## K2O [Fm-3m], K vacancy
ML-r2SCAN+rVV10 with HSE06 band edges results
remark: further charges may be stable
ε(-/0) − Ev: 1.1 eV

## cubic calcium difluoride, point defect Li_Ca
ML-r2SCAN with HSE06 band edges results
remark: further charges may be stable
ε(-/0) − Ev: 2.3 eV